Estimates from a network trained on simulations (not calculations).

Compound & Space group & System & Method & Migration barrier E_m [eV] \\
\hline
inverse spinel cadmium stannate & No. 91 & interstitial Cd diffusion, ion charge: 2, path: the easiest & ML-HSE06 on a learned potential's paths & 0.22 \\